Estimates, from a fitted model

ML-estimated thermal conductivity [W/mK]:
Nd8SiS6 is 12
Ba3InSb3 (Cmce) is 0.79
PbSn0.5Mg0.5F4 is 0.9
KY(MoO4)2 is 3.1
Sc0.21Al0.79N is 9
TlInO2 is 2.9
Eu2Cd2CuS5 is 1.7
GaNb2S4 is 2.6
Fe4B13O24 is 9
Mg2Ge0.29Si0.71 is 4.0
Li2Ce4Pb3S10 is 0.9
DySbS is 13
RbHS is 1.5
Sc4MgTe7 (P-3m1) is 1.6
SrTaF7 is 1.5
CaCu3O4 is 5.4
Cs2Se is 0.78
Ca8Nd4H2O is 2.3
Cd0.92Mg0.08V2O6 is 3.3
Ba3Mo2S7 (Ccce) is 1.0
K2HfWSe6 (R3) is 0.77
Bi26Cr10O69 is 1.4
K2SiCl6 (C2/m) is 1.0
Gd2Dy2Er2Si6O21 is 2.8
Ca15In6NiBiAs18 is 1.3
As0.86P0.14 (Cmce) is 6.2
O5SrW is 2.1
Zn0.8Mn0.2Se is 4.4
Sc3Si2Cl17 is 1.4
Ba3AsO (C2/m) is 0.8
ZnSiSb2 is 13
Y0.53Yb1.47Ge2O7 is 3.5